ScZnGa in Pnma, No. 62 / ML-r2SCAN meta-GGA / smallest principal value of unscreened ħω_p: 3.40 eV
YPd7Hf2 in I4/mmm, No. 139 / ML-r2SCAN meta-GGA / smallest principal value of unscreened ħω_p: 3.46 eV
TaTeSe in P3m1, No. 156 / ML-r2SCAN+rVV10 / smallest principal value of unscreened ħω_p: 1.54 eV
SrCuIn6 in P4/mmm, No. 123 / ML-r2SCAN meta-GGA / smallest principal value of unscreened ħω_p: 4.15 eV
Zr6CoGe2 in P-62m, No. 189 / ML-r2SCAN meta-GGA / smallest principal value of unscreened ħω_p: 2.51 eV
Nb4Pd in P3, No. 143 / ML-r2SCAN meta-GGA / smallest principal value of unscreened ħω_p: 3.70 eV
TiBIn2 in P4/mmm / ML-r2SCAN meta-GGA / smallest principal value of unscreened ħω_p: 3.32 eV
Fe2Si in Cmcm / ML-r2SCAN meta-GGA / smallest principal value of unscreened ħω_p: 4.92 eV
Pd2IrSn4 in C2/m, No. 12 / ML-r2SCAN meta-GGA / smallest principal value of unscreened ħω_p: 3.36 eV
Ta4Nb3Si4 in C2/m, No. 12 / ML-r2SCAN meta-GGA / smallest principal value of unscreened ħω_p: 2.74 eV
Ba3Sc5Mn4Au9Cl in Pmn21, No. 31 / ML-r2SCAN meta-GGA / smallest principal value of unscreened ħω_p: 1.05 eV
Pd5Ga5Ge in P-6m2 / ML-r2SCAN meta-GGA / smallest principal value of unscreened ħω_p: 4.49 eV
Ca16In4Ir3PtW in P-42m, No. 111 / ML-r2SCAN meta-GGA / smallest principal value of unscreened ħω_p: 1.44 eV
Ir2BrSn4 in R-3m, No. 166 / ML-r2SCAN meta-GGA / smallest principal value of unscreened ħω_p: 2.10 eV
La2Ru2Fe3 in P-1, No. 2 / ML-r2SCAN meta-GGA / smallest principal value of unscreened ħω_p: 1.86 eV
FeIr3Zn2 in P4/mmm, No. 123 / ML-r2SCAN meta-GGA / smallest principal value of unscreened ħω_p: 4.79 eV
ScHfPd2Al4 in Amm2, No. 38 / ML-r2SCAN meta-GGA / smallest principal value of unscreened ħω_p: 2.16 eV
Ti5PdBi2 in P2/c, No. 13 / ML-r2SCAN meta-GGA / smallest principal value of unscreened ħω_p: 1.33 eV
Zr6NiAg2 in P-62m, No. 189 / ML-r2SCAN meta-GGA / smallest principal value of unscreened ħω_p: 2.25 eV
Hf4Ga7Cu5 in I41md, No. 109 / ML-r2SCAN meta-GGA / smallest principal value of unscreened ħω_p: 2.43 eV
NbAl2Te3S3 in Cm, No. 8 / ML-r2SCAN+rVV10 / smallest principal value of unscreened ħω_p: 0.44 eV
Sr3Pt8Cu in R3m, No. 160 / ML-r2SCAN meta-GGA / smallest principal value of unscreened ħω_p: 3.99 eV
Ca2Pt3In in R-3m / ML-r2SCAN meta-GGA / smallest principal value of unscreened ħω_p: 3.88 eV
Ba2MgIr2Ga in Ibam, No. 72 / ML-r2SCAN meta-GGA / smallest principal value of unscreened ħω_p: 1.54 eV